Learned estimates of DFT results for real and hypothetical materials:

Calculations on Zr2O (space group P312) with ML-r2SCAN+rVV10 yield a ΔEf of -2.01 eV atom⁻¹. With ML-r²SCAN, we obtain for melt-quenched amorphous zinc indium tin magnesium oxide (In/(Zn+In+Sn+Mg) = 0.1, Sn/(Zn+In+Sn+Mg) = 0.09, Mg/(Zn+In+Sn+Mg) = 0.08) (remark: a learned potential made the glass) a static dielectric constant of 13.1. With ML-r²SCAN, we obtain for a (101)-oriented surface of Sr12Ga14O33 (space group I-4) (from the bulk band edges) an ionisation energy of 5.23 eV. Calculations on NbGa3 on germanium(111) with ML-r²SCAN yield an interfacial energy γ of 1.10 J m⁻². Calculations on HfMg2Ti4V9O24 (space group P21) with ML-r2SCAN+U yield a G of 79 GPa. With ML-r²SCAN, we obtain for NbNi on amorphous SiO2 (remark: a learned potential made the glass) a rigid work of separation of 1.44 J m⁻². Calculations on a-ZrO2 covered by Zn3Lu, interfacial oxygen 4.5 nm⁻² with ML-r²SCAN (remark: a learned potential made the glass; this method failed a lab check) yield an EWF of 3.74 eV. With ML-r2SCAN+rVV10, we obtain for Cu6Sn5(100) (C2/c) on hafnium oxide (100) (Pca21) (remark: this method failed a lab check) an ideal work of separation of 0.72 J m⁻². Calculations on tin(100) (I41/amd) on strontium stannate (010) (Pnma) with ML-r2SCAN+rVV10 (remark: this method failed a lab check) yield an ideal work of separation of 1.08 J m⁻². With ML-r²SCAN, we obtain for amorphous Fe54Al36La10 oxynitride with 77% N (remark: a learned potential made the glass) a static dielectric constant of 16.4. Calculations on a (001)-oriented surface of MoOsCoPt (space group P2/m) with ML-r²SCAN yield a r²SCAN adsorption energy of F of -0.44 eV. Calculations on a (103)-oriented surface of ordered Mg0.125Cd0.875Te2 (space group P-4) with ML-r2SCAN+rVV10 yield an ionisation energy of 5.13 eV. With ML-r²SCAN, we obtain for tantalum trialuminide on gallium arsenide (100) an interfacial energy γ of 1.14 J m⁻². With ML-r²SCAN, we obtain for Mg5Al2Ni2Sn2Pd5 (space group I-4m2) an estimated E_gap of 0.00 eV. With ML-r²SCAN, we obtain for La3Ag2Sn4 (space group C2/m) an unscreened plasma frequency of 2.39 eV. With ML-r2SCAN+D3, we obtain for melt-quenched amorphous Se-Ru-As (29 at.% Ru and 21 at.% As, balance Se) (remark: a learned potential made the glass) a ΔE_form of -0.81 eV atom⁻¹. Calculations on K2NpSe3 (space group C2/m) with ML-HSE yield an estimated E_gap of 2.26 eV. Calculations on niobium nitride (10-10) (P-6m2) on top of beryllium selenide (110) (F-43m) with ML-r2SCAN+rVV10 with HSE06 band edges (remark: this method failed a lab check) yield an n-type barrier height of 2.36 eV. With ML-r²SCAN, we obtain for ScHf3N4 (space group P4/nmm) a G of 183 GPa. With ML-r²SCAN, we obtain for TaS2 on GaAs(001) an interfacial energy γ of 0.44 J m⁻². Calculations on AcSnRuO6 (space group P-31c) with ML-r²SCAN yield a ΔEf of -2.12 eV atom⁻¹. With ML-r²SCAN, we obtain for Pd3Pb on Si(111), with segregated Mo an interfacial energy γ of -0.17 J m⁻². With ML-r2SCAN+rVV10, we obtain for Be3ZnPo4 (space group P3m1) an effective mass of holes of 0.38 m_0. With ML-r²SCAN, we obtain for double perovskite Ca2GaTaO6 a CBM effective mass of 1.65 m_0.